Output of a DFT surrogate for possibly hypothetical materials (not first-principles results).

Calculations on Cd9Mn3O32P8 [P-1, #2] with ML-r²SCAN+U shifted to the HSE06 gap yield a birefringence Δn at 589 nm of 0.026. Calculations on B24NbO48Sc7 [P1, #1] with ML-r²SCAN shifted to the HSE06 gap yield a birefringence Δn at 589 nm of 0.073. With ML-r²SCAN+U shifted to the HSE06 gap, we obtain for CoCsLuO3 [Cmcm, #63] a birefringence Δn at 589 nm of 0.132. Calculations on CdPt2(CrO4)2 [Fddd] with ML-r²SCAN shifted to the HSE06 gap yield a birefringence Δn at 589 nm of 0.176. With ML-r²SCAN shifted to the HSE06 gap, we obtain for AcO12Pu3Tl2 [R-3m, #166] a birefringence Δn at 589 nm of 0.171. Calculations on AsCs2F8OTl3 [I4mm, #107] with ML-r²SCAN shifted to the HSE06 gap yield a birefringence Δn at 589 nm of 0.044. With ML-r²SCAN shifted to the HSE06 gap, we obtain for K2Ga2Co2GeTe10 [Pnma] a birefringence Δn at 589 nm of 0.90. Calculations on TlAgB3SbCl10 [C2/c] with ML-r²SCAN+rVV10 shifted to the HSE06 gap yield a birefringence Δn at 589 nm of 0.052. Calculations on InO8P2V [C2/m, #12] with ML-r²SCAN+U shifted to the HSE06 gap yield a birefringence Δn at 589 nm of 0.087. Calculations on CuLa4O7 [P2_1/m, #11] with ML-r²SCAN+U shifted to the HSE06 gap yield a birefringence Δn at 589 nm of 0.205. Calculations on Bi6CoTe10 [R-3m, #166] with ML-r²SCAN+rVV10 shifted to the HSE06 gap yield a birefringence Δn at 589 nm of 0.75. Calculations on CrNaP2S7 [C2, #5] with ML-r²SCAN+rVV10 shifted to the HSE06 gap yield a birefringence Δn at 589 nm of 0.229. Calculations on BiRb3Sc2Se6 [C2/m, #12] with ML-r²SCAN+rVV10 shifted to the HSE06 gap yield a birefringence Δn at 589 nm of 0.32. With ML-r²SCAN+rVV10 shifted to the HSE06 gap, we obtain for Mg3O14Zn11 [P3, #143] a birefringence Δn at 589 nm of 0.0062. Calculations on AlO8Sr2Y3 [R3m, #160] with ML-r²SCAN shifted to the HSE06 gap yield a birefringence Δn at 589 nm of 0.026. With ML-r²SCAN shifted to the HSE06 gap, we obtain for Cs2Sn(NO4)2 [P-1] a birefringence Δn at 589 nm of 0.056. With ML-r²SCAN shifted to the HSE06 gap, we obtain for LaDy3S6 [P21/m] a birefringence Δn at 589 nm of 0.031. With ML-r²SCAN+rVV10 shifted to the HSE06 gap, we obtain for SrCaMgSbAs [Cmc21] a birefringence Δn at 589 nm of 0.121. With ML-r²SCAN+U shifted to the HSE06 gap, we obtain for Ce4MoO10 [I4/m, #87] a birefringence Δn at 589 nm of 0.070. Calculations on Sr2CoIn3O8 [R3m] with ML-r²SCAN shifted to the HSE06 gap yield a birefringence Δn at 589 nm of 0.089. With ML-r²SCAN+rVV10 shifted to the HSE06 gap, we obtain for Al2CsF8V [P-42m, #111] a birefringence Δn at 589 nm of 0.0113. With ML-r²SCAN shifted to the HSE06 gap, we obtain for Ag2F8Sr [I-4, #82] a birefringence Δn at 589 nm of 0.226. Calculations on Cl8Cu2NaY [C2, #5] with ML-r²SCAN+rVV10 shifted to the HSE06 gap yield a birefringence Δn at 589 nm of 0.193. With ML-r²SCAN+rVV10 shifted to the HSE06 gap, we obtain for Tl3W2OI10 [I4/mmm] a birefringence Δn at 589 nm of 0.48. With ML-r²SCAN+rVV10 shifted to the HSE06 gap, we obtain for ordered Ba0.75Sr0.125Ca0.125S [Cmmm, #65] a birefringence Δn at 589 nm of 0.0022. Calculations on CsHPtS3 [C2/m, #12] with ML-r²SCAN shifted to the HSE06 gap yield a birefringence Δn at 589 nm of 0.56. With ML-r²SCAN+U shifted to the HSE06 gap, we obtain for Cs3VOF5 [I4mm] a birefringence Δn at 589 nm of 0.091. Calculations on BiMgRbTe3 [Cmcm, #63] with ML-r²SCAN shifted to the HSE06 gap + spin-orbit coupling yield a birefringence Δn at 589 nm of 0.90. Calculations on Ga7N8Y [Cm, #8] with ML-r²SCAN shifted to the HSE06 gap yield a birefringence Δn at 589 nm of 0.031. Calculations on Ga2GeTe4 [C2/m, #12] with ML-r²SCAN+rVV10 shifted to the HSE06 gap yield a birefringence Δn at 589 nm of 0.86. Calculations on C3N3RbS3Zn [P2_1/c, #14] with ML-r²SCAN shifted to the HSE06 gap yield a birefringence Δn at 589 nm of 0.29. With ML-r²SCAN+rVV10 shifted to the HSE06 gap, we obtain for MnO3STi [P1, #1] a birefringence Δn at 589 nm of 0.79.